ML-r²SCAN+U predicts that Mn$_4$B$_6$O$_{13}$ (space group I$\bar{4}$3m) (remark: without LO-TO splitting) has a highest zone-center phonon of 1083 cm⁻¹.
ML-r²SCAN+rVV10 gives Fe$_3$TiZr$_2$O$_9$ (space group P2$_1$2$_1$2$_1$) (remark: without LO-TO splitting) a highest zone-center phonon of 739 cm⁻¹.
ML-r²SCAN+rVV10 predicts that BaAgScTe3 (space group P21/m) (remark: without LO-TO splitting) has a highest zone-center phonon of 213 cm⁻¹.
ML-HSE gives PbY2Ti4O12 (space group I4/mmm) (remark: without LO-TO splitting) a highest zone-center phonon of 841 cm⁻¹.
ML-r²SCAN gives BiTlSr$_2$O$_6$ (space group C2/m) (remark: without LO-TO splitting) a highest zone-center phonon of 619 cm⁻¹.
ML-r²SCAN+U predicts that FeMoO4Cl (space group P4/nmm, #129) (remark: without LO-TO splitting) has a highest zone-center phonon of 988 cm⁻¹.
ML-r²SCAN predicts that Sc$_2$B$_3$N$_5$ (space group P2$_1$/c) (remark: without LO-TO splitting) has a highest zone-center phonon of 1452 cm⁻¹.
ML-r²SCAN gives V$_8$N$_7$ (space group P4$_2$/mmc) (remark: without LO-TO splitting) a highest zone-center phonon of 704 cm⁻¹.
ML-r²SCAN gives Pd$_{15}$Ni$_9$Ti$_2$ (space group Pmmn) (remark: without LO-TO splitting) a highest zone-center phonon of 273 cm⁻¹.
ML-r²SCAN+rVV10 predicts that AgInSeTe (space group Cc) (remark: without LO-TO splitting) has a highest zone-center phonon of 203 cm⁻¹.
ML-r²SCAN predicts that SnPdP (space group P63/mmc) (remark: without LO-TO splitting) has a highest zone-center phonon of 313 cm⁻¹.
ML-r²SCANh gives Nb$_3$Y$_7$S$_{18}$ (space group P$\bar{1}$) (remark: without LO-TO splitting) a highest zone-center phonon of 419 cm⁻¹.
ML-r²SCAN+U gives VTi$_2$Sr$_3$O$_9$ (space group C2/m) (remark: without LO-TO splitting) a highest zone-center phonon of 837 cm⁻¹.
ML-r²SCAN+rVV10 gives CuYCaTeSe$_2$ (space group Cmcm) (remark: without LO-TO splitting) a highest zone-center phonon of 212 cm⁻¹.
ML-r²SCAN+rVV10 predicts that platinum(II) sulfide (space group C2/m) (remark: without LO-TO splitting) has a highest zone-center phonon of 446 cm⁻¹.
ML-r²SCANh gives SiGeWO$_6$ (space group P1) (remark: without LO-TO splitting) a highest zone-center phonon of 1060 cm⁻¹.
ML-r²SCAN+U predicts that SrSiSO$_5$ (space group C2/c) (remark: without LO-TO splitting) has a highest zone-center phonon of 1133 cm⁻¹.
ML-r²SCAN+rVV10 gives Al$_4$CaSrTe$_8$ (space group P422) (remark: without LO-TO splitting) a highest zone-center phonon of 367 cm⁻¹.
ML-r²SCAN gives Y8Sc3Si2Pt4 (space group Imma) (remark: without LO-TO splitting) a highest zone-center phonon of 271 cm⁻¹.
ML-r²SCAN gives Sn$_3$Sc$_5$ (space group P6$_3$/mcm) (remark: without LO-TO splitting) a highest zone-center phonon of 276 cm⁻¹.
ML-r²SCAN gives Mn$_2$Ge$_2$PbO$_9$ (space group Pmm2) (remark: without LO-TO splitting) a highest zone-center phonon of 824 cm⁻¹.
ML-r²SCAN+U predicts that nickel titanate (space group R$\bar{3}$) (remark: without LO-TO splitting) has a highest zone-center phonon of 708 cm⁻¹.
ML-HSEsol predicts that Ag$_3$Se$_4$Cl (space group R3m) (remark: without LO-TO splitting) has a highest zone-center phonon of 274 cm⁻¹.
ML-r²SCAN predicts that Cu$_3$NaF$_7$ (space group P422) (remark: without LO-TO splitting) has a highest zone-center phonon of 555 cm⁻¹.
ML-r²SCAN+rVV10 gives TiKO$_2$N$_5$ (space group Cc) (remark: without LO-TO splitting) a highest zone-center phonon of 1868 cm⁻¹.
ML-r²SCAN predicts that yttrium titanium tantalate (space group Pna2$_1$) (remark: without LO-TO splitting) has a highest zone-center phonon of 854 cm⁻¹.
ML-r²SCAN predicts that Co$_4$YSi (space group P2$_1$) (remark: without LO-TO splitting) has a highest zone-center phonon of 402 cm⁻¹.
ML-r²SCAN+rVV10 gives Hg$_3$GdFr$_2$TeI$_9$ (space group C2) (remark: without LO-TO splitting) a highest zone-center phonon of 177 cm⁻¹.
ML-r²SCAN+U predicts that Mg2InGaO6 (space group P2/m) (remark: without LO-TO splitting) has a highest zone-center phonon of 809 cm⁻¹.
ML-r²SCAN+rVV10 gives strontium fluoride (space group Fm$\bar{3}$m) (remark: without LO-TO splitting) a highest zone-center phonon of 293 cm⁻¹.
ML-r²SCAN gives AlZnGd$_3$Te$_7$ (space group P6$_3$) (remark: without LO-TO splitting) a highest zone-center phonon of 313 cm⁻¹.
ML-r²SCAN+U gives MnMgAg$_2$O$_4$ (space group P2/m) (remark: without LO-TO splitting) a highest zone-center phonon of 660 cm⁻¹.